ML-r²SCAN and r²SCAN+rVV10 gives strontium hexafluoroaurate (SrAu2F12) [C2, No. 5] an ion-clamped dielectric constant of 2.58.
ML-r²SCAN+rVV10 predicts that Bi2Sn2Hg [I4/mmm, No. 139] has a predicted band-gap energy of 0.00 eV.
ML-r²SCAN with HSE06 band edges gives a HfGe/Cd2SeTe(001) Schottky junction (remark: this method failed a lab check) an electron injection barrier of 0.02 eV.
ML-HSE06 gives the Li_Hg defect in HgCu2SiSe2S2 [Fmm2, No. 42] (remark: further charges may be stable) a trap level E_t − E_v (-/0) of 0.05 eV.
ML-r²SCAN with HSE06's shift predicts that a-(Y2O3)0.341(HfO2)0.485(La2O3)0.174 (remark: a learned potential made the glass; this method failed a lab check) has a predicted E_Tauc of 5.39 eV.
ML-r²SCAN+rVV10 gives the Te_Y + Y_Te antisite pair in ordered YTe0.5Se0.25S0.25 [P1, No. 1] (charge: 0) an energy cost of swapping two nearby atoms of 6.03 eV.
ML-r²SCAN+rVV10 predicts that LaYS3(100) surface [Pnma, No. 62] has a valence band maximum below the vacuum level of 6.10 eV.
ML-HSE06 with spin–orbit coupling predicts that Al0.125Ga0.875P0.625Sb0.375/In0.0625Al0.9375As on InAs(001) (remark: this method failed a lab check) has a conduction-band offset (In0.0625Al0.9375As minus Al0.125Ga0.875P0.625Sb0.375) of 0.18 eV.
ML-r²SCAN on a learned potential's paths predicts that Nb vacancy (V_Nb) diffusion in Sn3In3Nb4Zr2 [P2/m, No. 10] (path: the easiest) has an activation barrier for hopping of 1.97 eV.
ML-r²SCAN with HSE06 band edges predicts that the Cl_O defect in ordered Sr0.8Ca0.2O [I4/m, No. 87] (in the growth that favours it most) (remark: further charges may be stable) has a formation energy with the Fermi level at midgap of -0.16 eV.
ML-r2SCAN gives the neutral V_I defect in Mg2As3I [C2/c, No. 15] (I-rich) a formation energy of 2.99 eV.
ML-r²SCAN+rVV10 predicts that Pt18H10Cl8CuF4N2S2 [P-1, No. 2] has a m_e* of 3.1 m0.
ML-r²SCAN with HSE06's shift gives a-(Ta2O5)0.471(GeO2)0.176(SiO2)0.191(HfO2)0.162 (remark: a learned potential made the glass; this method failed a lab check) a predicted E_Tauc of 4.88 eV.
ML-r2SCAN predicts that AlRh4Sc3 [R-3m, No. 166] has a predicted band-gap energy of 0.00 eV.
ML-TASK predicts that PbAg8S6 [Pna21, No. 33] has a predicted band-gap energy of 0.88 eV.
ML-r²SCAN+rVV10 predicts that the (150) surface of Hg2TlBr [Cmcm] has a surface energy per unit area of 0.32 J/m2.
ML-HSE06 predicts that Ac2NTeF [I-4m2, No. 119] has a predicted band-gap energy of 2.22 eV.
ML-r²SCAN+rVV10 gives α-In2Se3 monolayer (octahedral In down) contacted by Cu(100) an unrelaxed separation energy per unit area of 1.58 J/m2.
ML-r²SCAN+rVV10 gives a (10-11)-oriented surface of sodium hexafluoroplatinate (Na2PtF6) [R-3, No. 148] (from the bulk band edges) a valence band maximum below the vacuum level of 7.61 eV.
ML-r²SCAN+rVV10 gives SnInAsTe [P63mc, No. 186] a rigidity modulus of 16.7 GPa.
ML-r²SCAN+rVV10 predicts that MnCaSiS4 [Ama2, No. 40] has a rigidity modulus of 23.4 GPa.
ML-r²SCAN+rVV10 gives P-62m CaP(10-10) on I4/m Ba2CaWO6(001) (remark: this method failed a lab check) a work of interfacial separation of 1.58 J/m2.
ML-r²SCAN+rVV10 predicts that amorphous Si40Sb15Te45 (remark: a learned potential made the glass) has a density ρ of 4.52 g/cm^3.
an ML model of the study of adsorption in HSE06 (starting from r²SCAN's structures) predicts that WFe2Ca3O9(21-30) surface [P63mc, No. 186] has a ΔE_ads(OH) at the HSE06 level of 0.47 eV.
ML-r2SCAN gives Al9Hf2Sc [P4/mmm, No. 123] a predicted band-gap energy of 0.00 eV.
ML-r2SCAN predicts that Bi2CaO4(10-2) surface [P-1, No. 2] (from the bulk band edges) has a valence band maximum below the vacuum level of 5.01 eV.
an ML model of a dielectric-dependent hybrid with spin–orbit coupling gives the β-(InxGa1−x)2O3 (x = 0.125)–β-(AlxGa1−x)2O3 (x = 0.375) heterointerface, pseudomorphic on β-AlGaO3(010) (remark: this method failed a lab check) a conduction-band offset (β-Al0.75Ga1.25O3 minus β-In0.25Ga1.75O3) of 1.13 eV.
ML-r2SCAN predicts that Au2Y3As4 [C2/m, No. 12] has a plasma frequency of 2.81 eV.
ML-r²SCAN+rVV10 gives SnS2 monolayer contacted by Bi(01-12) an unrelaxed separation energy per unit area of 0.34 J/m2.
ML-r²SCAN+rVV10 predicts that KCl(100) (Fm-3m) on top of BaSiF6(11-20) (R-3m) (remark: this method failed a lab check) has a work of interfacial separation of 0.26 J/m2.
ML-r2SCAN gives a-Hf0.66Lu0.34O0.732N0.732 (remark: a learned potential made the glass) a static relative permittivity of 22.3.
ML-r²SCAN+rVV10 predicts that LiPd(10-10) (P-6m2) on top of VN(100) (Fm-3m) (remark: this method failed a lab check) has a work of interfacial separation of 2.01 J/m2.